Predictions of a model fitted to DFT for real and hypothetical materials (not first-principles results).

formula; theory; remark; work per unit area to separate the interface into two free surfaces [J/m2]
film of chalcopyrite MgGeP2(001) on orthorhombic Zn2SnO4(001) [spinel (100)]; ML-r2SCAN+rVV10; this method failed a lab check; 1.73
film of tetragonal CuAlS2(101) on tetragonal ZnSiAs2(110); ML-r2SCAN+rVV10; this method failed a lab check; 0.87
film of hexagonal Mg(0001) on monoclinic Ga2O3(100); ML-r2SCAN+rVV10; this method failed a lab check; 0.94
Pm-3m Ni3Ge(100) on P213 FeSi(110); ML-r2SCAN+rVV10; this method failed a lab check; 5.01
film of tetragonal Ba2OTe(001) on α-V3S(100), lattice match 2; ML-r2SCAN+rVV10; this method failed a lab check; 0.95
film of trigonal TiSe2(0001) on monoclinic La2Si2O7(001), lattice match 2; ML-r2SCAN+rVV10; this method failed a lab check; 0.31
film of tetragonal Mo2N(101) on full-Heusler Co2FeAl(111); ML-r2SCAN+rVV10; this method failed a lab check; 5.60
film of cubic CdS(110) on orthorhombic BaPdS2(010); ML-r2SCAN+rVV10; this method failed a lab check; 0.62
film of cubic Mg2Si(111) on trigonal CaI2(0001); ML-r2SCAN+rVV10; this method failed a lab check; 0.23
film of rhombohedral Y6WO12(01-12) on hexagonal CdS(10-10); ML-r2SCAN+rVV10; this method failed a lab check; 1.01
film of cubic RuS2(100) on hexagonal CdS(10-10); ML-r2SCAN+rVV10; this method failed a lab check; 0.82
Ia-3 Pr2O3(110) on Fm-3m CaF2(110), fit 2; ML-r2SCAN+rVV10; this method failed a lab check; 1.80